Machine-learning estimates, not calculations

CuPd(110) deposited on diamond-type C(111) by surrogate r2SCAN+rVV10 (remark: this method failed its lab check) -> W_sep 1.83 J/m²
Cu₂O(111) on top of Xe(100) by surrogate r2SCAN+rVV10 -> W_sep 0.24 J/m²
Re(0001) on top of Pr₂O₂S(011̄1) by surrogate r2SCAN+rVV10 (remark: this method failed a lab check: work of separation) -> W_sep 1.49 J/m²
SrHg(100) on top of Nb₄AlC₃(0001) by surrogate r2SCAN+rVV10 -> W_sep 2.52 J/m²
ErSb(100) on top of HfTe₃(001) by surrogate r2SCAN+rVV10 -> W_sep 0.53 J/m²
V₂AlC(0001) on top of Co₂Si(001) by surrogate r2SCAN+rVV10 -> W_sep 5.27 J/m²
Fm-3m Ag(111) on Pmmn Cu3Al(021) by surrogate r2SCAN+rVV10 -> W_sep 2.46 J/m²
TbHg(110) on top of Nb₃Si₂(100) by surrogate r2SCAN+rVV10 -> W_sep 2.77 J/m²
ScNiBi(110) on top of NaBr(100) by surrogate r2SCAN+rVV10 -> W_sep 0.44 J/m²
I4/mmm TaNi2(112) on I-42d AgGaTe2(110) by surrogate r2SCAN+rVV10 (remark: this method failed a lab check: work of separation) -> W_sep 2.16 J/m²
P63/mcm Y5Si3(0001) on P63/mmc Ta3AlC2(0001) by surrogate r2SCAN+rVV10 -> W_sep 3.81 J/m²
Cr₂AlC(0001) on top of PbO(100) by surrogate r2SCAN+rVV10 (remark: this method failed a lab check: work of separation) -> W_sep 1.12 J/m²
VNi₃(001) on top of NaH(100) by surrogate r2SCAN+rVV10 (remark: this method failed a lab check: work of separation) -> W_sep 1.53 J/m²
Mo₂C(010) on top of Zr₂Ni(110) by surrogate r2SCAN+rVV10 -> W_sep 4.7 J/m²
orthorhombic SrZrO₃(001) on top of WSe₂(0001) by surrogate r2SCAN+rVV10 -> W_sep 0.38 J/m²
ZrSiSe(001) on top of Mg(0001) by surrogate r2SCAN+rVV10 -> W_sep 0.68 J/m²
SiSe₂(100) on top of GaSb(100) by surrogate r2SCAN+rVV10 -> W_sep 0.21 J/m²
Ga₄GeO₈(201̄) on top of InSb(111)B by surrogate r2SCAN+rVV10 -> W_sep 0.67 J/m²
Pm-3m SrMg(110) on F-43m SiC(110) by surrogate r2SCAN+rVV10 (remark: this method failed a lab check: work of separation) -> W_sep 2.14 J/m²
Ac(100) on top of TiAl(001) by surrogate r2SCAN+rVV10 -> W_sep 2.33 J/m²
Ag₂F(011̄1) on top of ScAl₃(110) by surrogate r2SCAN+rVV10 -> W_sep 2.7 J/m²
hexagonal Co(101̄0) on top of Y₄C₅(100) by surrogate r2SCAN+rVV10 -> W_sep 2.34 J/m²
P63/mcm Nb5N6(0001) on R-3m Sb(0001) by surrogate r2SCAN+rVV10 -> W_sep 1.47 J/m²
R-3m CuInO2(01-12) on Pmn21 Cu2ZnSiS4(110) by surrogate r2SCAN+rVV10 -> W_sep 0.62 J/m²
HgPo(110) on top of trigonal SiO₂(011̄1) by surrogate r2SCAN+rVV10 (remark: this method failed a lab check: work of separation) -> W_sep 0.63 J/m²
Ta(110) on top of Ir₂P(110) by surrogate r2SCAN+rVV10 -> W_sep 5.25 J/m²
W(110) deposited on Mo-terminated Mo₃Si(110) by surrogate r2SCAN+rVV10 (remark: this method has passed no lab check, and failed one on pairs that react) -> W_sep 5.19 J/m²
LaH₂(110) on top of LaFeO₃(100) by surrogate r2SCAN+rVV10 (remark: this method failed a lab check: work of separation) -> W_sep 1.52 J/m²
Ama2 Sr2SnS4(010) on Cmc21 BaMgF4(010) by surrogate r2SCAN+rVV10 -> W_sep 0.6 J/m²
TaNi₂(112) on top of TaTe₂(201̄) by surrogate r2SCAN+rVV10 -> W_sep 1.68 J/m²
Fm-3m Pb(100) on Cmcm YGe3(001) by surrogate r2SCAN+rVV10 -> W_sep 1.14 J/m²
Tm(0001) on top of Ge₄As₂Te₇(0001) by surrogate r2SCAN+rVV10 (remark: this method failed a lab check: work of separation) -> W_sep 2.15 J/m²